* film of Ru(0001) on BaO(110): ML-r2SCAN+rVV10 (remark: this method failed a lab check) work of separation 1.27 J/m²
* RuMn2Al in Fm-3m: ML-r2SCAN shear modulus 74 GPa
* Sc1 Ti2 Zr1 (0001) in P-3m1: ML-RPBE adsorption energy of Cl by RPBE -2.64 eV
* HfMn2Ga4 in I4/mmm: ML-PBEsol resistivity at 300 K 45.1 μΩ cm
* Ca3 Ga3 Ni2 in Cmcm: ML-r2SCAN plasma frequency 3.44 eV
* Ge1 O5 V2 in Fddd: ML-PBEsol+U (remark: without LO-TO splitting) highest zone-center phonon frequency 838 cm⁻¹
* C2 Ca1 O6 Pb1 (110) in C2/c, from the bulk band edges: ML-HSE06 ionization potential 7.54 eV
* CrB/InAs(001) contact: ML-r2SCAN with HSE06 band edges (remark: this method failed a lab check) electron barrier -0.42 eV
* Cl6 Li2 Zn1 in R3: ML-r2SCAN+rVV10 formation energy -1.33 eV per atom
* Pt3 Se4 in R-3m: ML-r2SCAN bulk modulus 53 GPa
* P21/c ZrO2(110) on I41/amd TaBO4(110): ML-r2SCAN+rVV10 with HSE06 band edges valence offset (film less substrate) 0.70 eV
* YB2/H-terminated diamond(111) contact: ML-r2SCAN with HSE06 band edges (remark: this method failed a lab check) electron barrier 4.01 eV
* Ba8 La6 O36 Ti5 V6 in I4/mmm: ML-r2SCAN bulk modulus 164 GPa
* Ba2 O7 Pd2 Sc3 Ta1 in P-3m1: ML-r2SCAN plasma frequency 2.58 eV
* Ca1 O3 Re1 in Pnma: ML-r2SCAN mean linear thermal expansion at 300 K 6.2 ppm/K
* SrCuGaGe2 in I-4m2: ML-r2SCAN plasma frequency 3.38 eV
* scheelite-type NaNdMo2O8: ML-r2SCAN mean electron effective mass 2.26 electron masses
* Y5Sn3/ZnO(0001) contact: ML-r2SCAN interface energy -4.13 J/m²
* film of Pd(111) on CuAlO2(01−12): ML-r2SCAN+rVV10 (remark: this method failed a lab check) work of separation 1.38 J/m²
* Al1 Au1 Y1 in Pnma, pair of Al_Au and Au_Al antisite defects, charge: 0: ML-r2SCAN energy to exchange two nearby atoms 0.69 eV
* C12H14Br2CdN2 in P21/c: ML-r2SCAN static dielectric constant 4.75
* a-Ge44S21Si35: ML-r2SCAN+rVV10 (remark: a learned potential made the glass) formation energy -0.03 eV/atom
* TmMg(110)/Te(10-10) junction: ML-r2SCAN+rVV10 (remark: this method failed a lab check) work of separation 2.53 J/m²
* Bi1 Hf8 O8 Rh1 Ru1 in P4mm: ML-r2SCAN+rVV10 (remark: without LO-TO splitting) highest zone-center phonon frequency 603 cm⁻¹
* a-Sn0.62In0.16Ge0.12Si0.1O1.92: ML-r2SCAN (remark: a learned potential made the glass) static dielectric constant 13.1
* Nb3Sn/α-Ga2O3(0001) contact: ML-r2SCAN with HSE06 band edges (remark: this method failed a lab check) electron barrier 0.68 eV
* As1 B1 Ba4 P2 Pd12 (103) in I4/mmm: ML-r2SCAN work function 3.28 eV
* Sc2AlInTe6 in Pm: ML-r2SCAN+rVV10 hole mass 0.58 m_e
* Mn (elemental manganese) in P4132, Co at infinite dilution: ML-r2SCAN heat of solution from its element -0.22 eV
* O12H8CdAs8 in P21: ML-r2SCAN+rVV10 mean electron effective mass 2.9 electron masses
* Fe2 Mn3 O30 Ta3 V6 in P1: ML-HSE06 electronic permittivity 4.27
* Cr3 Cu2 O17 Ru3 Sr5 in P-1, at a temperature of 300 K: ML-r2SCAN+U isotopically pure lattice thermal conductivity 3.15 W/(m K)